Surrogate-model predictions

Q: What does estimated HSE06 give for Zn substituting for Zr paired with a single Al atom replacing Zr at nearest-neighbour distance in monoclinic ZrO2?
A: The defect-pair binding energy for Al_Zr(-1) + Zn_Zr(0) → Al_Zr–Zn_Zr(-1) is 1.15 eV.

Q: What does surrogate HSE06 give for the nearest-neighbour pair of the Sr_Al substitutional defect and the Al vacancy in alpha-Al2O3 [R-3c]?
A: The fixed-charge binding energy for Sr_Al(0) + v_Al(+1) → Sr_Al–v_Al(+1) is 2.41 eV.